Learned estimates of DFT results for known or invented materials.

YCu2/GaAs (110); ML-r2SCAN; interface energy: -0.8 J/m²
ScNi on Ge(110); ML-r2SCAN; interface energy: -0.7 J/m²
Zr5Ge3/AlSb (110); ML-r2SCAN; interface energy: 0.8 J/m²
Ru2B3/InGaAs2 (110); ML-r2SCAN; interface energy: 1.2 J/m²
Ni3B/InP (100); ML-r2SCAN; interface energy: 0.6 J/m²
In/Ga2AsSb (110); ML-r2SCAN; interface energy: 0.3 J/m²
Ti2Cu3/GaN (0001); ML-r2SCAN; interface energy: -0.3 J/m²
V3Pt on AlN(10-10); ML-r2SCAN; interface energy: 2.5 J/m²
MoIr3 on ZnSe(001); ML-r2SCAN; interface energy: 1.9 J/m²
La2Ni3 on β-Ga2O3(100); ML-r2SCAN; interface energy: -3.6 J/m²
Pd2B/In2AsP (001); ML-r2SCAN; interface energy: 0.5 J/m²
ScP/Ge (110); ML-r2SCAN; interface energy: 0.8 J/m²
Lu/BP (001); ML-r2SCAN; interface energy: -0.9 J/m²
PdCoO2/CdSe (000-1); ML-r2SCAN; interface energy: -1.2 J/m²
Pt2Si on BAs(110); ML-r2SCAN; interface energy: 1.3 J/m²
NbS on 4H-SiC(0001); ML-r2SCAN; interface energy: 1.6 J/m²
VRh/InGaP2 (110); ML-r2SCAN; interface energy: 0.1 J/m²
ZrNi/4H-SiC (0001); ML-r2SCAN; interface energy: 1.3 J/m²
Zr3In/diamond (110); ML-r2SCAN; interface energy: 2.7 J/m²
Pt7Cu/CdSe (000-1); ML-r2SCAN; interface energy: 0.8 J/m²
Hf2Ga3/6H-SiC (000-1); ML-r2SCAN; interface energy: 1.7 J/m²
CuS/6H-SiC (0001); ML-r2SCAN; interface energy: 1.3 J/m²
ScNi on In2AsP(110); ML-r2SCAN; interface energy: -0.9 J/m²
MgPd/ZnTe (110); ML-r2SCAN; interface energy: 0.5 J/m²
RuGa/BeTe (001); ML-r2SCAN; interface energy: 0.9 J/m²
ScCo/InP (110); ML-r2SCAN; interface energy: -0.6 J/m²
SrGe/AlGaN2 (10-10); ML-r2SCAN; interface energy: 1.2 J/m²
Rh2Sn/AlN (000-1); ML-r2SCAN; interface energy: 2.2 J/m²
Ni2P/Si (100); ML-r2SCAN; interface energy: 0.7 J/m²
MoIr3/BeTe (001); ML-r2SCAN; interface energy: 1.6 J/m²
NbN/ZnO (000-1); ML-r2SCAN; interface energy: -1.4 J/m²
Pd3B/AlGaN2 (000-1); ML-r2SCAN; interface energy: 1.8 J/m²